Compound & Functional & Remark & Valence band offset (first layer relative to the second layer) [eV] \\
\hline
indium phosphide/In0.125Al0.6875Ga0.1875As0.6875Sb0.3125 interface, pseudomorphic on InP(001) & ML-HSE06 with spin–orbit coupling & this method failed a lab check & -0.46 \\
In0.8125Al0.125Ga0.0625As/Al0.4375Ga0.5625As0.3125Sb0.6875 interface, pseudomorphic on InP(001) & ML-HSE06 with spin–orbit coupling & this method failed a lab check & -0.40 \\
Si1−xGex (x = 0.28125)/silicon interface, pseudomorphic on GaAs(110) & ML-HSE06 with spin–orbit coupling & this method failed a lab check & 0.16 \\
In0.25Al0.75As0.6875P0.3125/In0.4375Al0.125Ga0.4375As interface, pseudomorphic on GaAs(001) & ML-HSE06 with spin–orbit coupling & this method failed a lab check & -0.57 \\
GaAs/In0.6875Ga0.3125P on Ge(110) & ML-HSE06 with spin–orbit coupling & this method failed a lab check & 0.36 \\
Al0.8125Ga0.1875As0.0625Sb0.9375/AlAs1−xSbx (x = 0.25) interface, pseudomorphic on In0.375Al0.625Sb(001) & ML-HSE06 with spin–orbit coupling & this method failed a lab check & 0.15 \\
In0.125Al0.875N/Al0.8125Ga0.1875N on Al0.0625Ga0.9375N(0001) & ML-HSE06 with spin–orbit coupling & this method failed a lab check & -0.01 \\
InxAl1−xSb (x = 0.875)/AlxGa1−xSb (x = 0.125) interface, pseudomorphic on GaAs(001) & ML-HSE06 with spin–orbit coupling & this method failed a lab check & 0.29 \\
Zn0.5625Cd0.4375Se/In0.4375Al0.5625As0.5625Sb0.4375 on In0.9375Ga0.0625As(001) & ML-HSE06 with spin–orbit coupling & this method failed a lab check & -0.85 \\
Si0.0625Ge0.9375/Si0.8125Ge0.1875 on Si0.75Ge0.25(001) & ML-HSE06 with spin–orbit coupling & this method failed a lab check & 0.76 \\
InxAl1−xAs (x = 0.625)/InxGa1−xAs (x = 0.4375) interface, pseudomorphic on GaAs(001) & ML-HSE06 with spin–orbit coupling & this method failed a lab check & -0.13 \\
CdxMg1−xS (x = 0.3125)/GaAs1−xSbx (x = 0.25) interface, pseudomorphic on GaAs0.6875P0.3125(110) & ML-HSE06 with spin–orbit coupling & this method failed a lab check & -2.48 \\